These calculated values have been blurred a little, so none is exact.

As for MoSi<sub>2</sub> deposited on Si (111), with interfacial Ir (remark: this method failed its lab check), the hole injection barrier with approximate r2SCAN with HSE06 band edges comes out at -0.10 eV.
The approximate r2SCAN with HSE06 band edges functional places the hole injection barrier for PtTe<sub>2</sub> deposited on GaP (110) (remark: this method failed its lab check) at about 1.28 eV.
For Pnma CuSbS<sub>2</sub> (001) covered by P6<sub>3</sub>/mmc Ti<sub>3</sub>Al (10-10) (remark: this method failed a lab check: a barrier's change between two metals on one substrate), the approximate r2SCAN+rVV10 with HSE06 band edges hole injection barrier is about 0.39 eV.
Result for crystalline AlTi on amorphous ZrO2 with 7 O/nm² between them (remark: a learned potential made the glass; doubtful), approximate r2SCAN with HSE06 band edges level, hole injection barrier: about 4.63 eV.
If approximate r2SCAN with HSE06 band edges is used for Hf<sub>2</sub>Cu deposited on AlP (001) (remark: this method failed its lab check), the resulting hole injection barrier is about 1.91 eV.
Result for Ni<sub>2</sub>Ge deposited on Ga<sub>2</sub>AsSb (001) (remark: this method failed a lab check: a barrier's change between two contacts on one III–V crystal; this method failed a lab check: a barrier's change between two nitrides or other such compounds on Si or Ge), approximate r2SCAN with HSE06 band edges level, hole injection barrier: 0.4 eV.
Question: For Pbca HfO<sub>2</sub> (010) covered by P6/mmm TaB<sub>2</sub> (0001) (remark: this method failed a lab check: a barrier's change between two metals on one substrate), what is the hole injection barrier in approximate r2SCAN+rVV10 with HSE06 band edges? Answer: 4.83 eV.
The hole injection barrier obtained with approximate r2SCAN+rVV10 with HSE06 band edges for P42/mnm IrO2(110) on I4/mmm Ba2SnO4(001) (remark: this method failed a lab check: a barrier's change between two metals on one substrate) is about 2.5 eV.
The short answer is that the approximate r2SCAN+rVV10 with HSE06 band edges hole injection barrier for the RuAl (110)/1L-WSe<sub>2</sub> contact (remark: this method failed a lab check: a barrier's change between two contacts, against spectra) is 1.06 eV.
The approximate r2SCAN with HSE06 band edges value of the hole injection barrier for Nb<sub>6</sub>C<sub>5</sub> deposited on 3C-SiC (110) (remark: this method failed its lab check) is about 2.03 eV.
